According to ML-DFT-r2SCAN, Li2NiC2 (space group P-3m1) has a bulk elastic modulus of 79 GPa.

At the ML-r2SCAN+rVV10 level, ordered Cs₀.₅Rb₀.₅Cr₂Zr₂O₅ (space group Pmc2₁) shows a bulk elastic modulus of 111 GPa.

According to ML-DFT-r2SCAN, CuBa₅ (space group Cm) has a bulk elastic modulus of 9.4 GPa.

At the ML-DFT-r2SCAN level, LaMg4Pd (space group Pmma) shows a bulk elastic modulus of 46.6 GPa.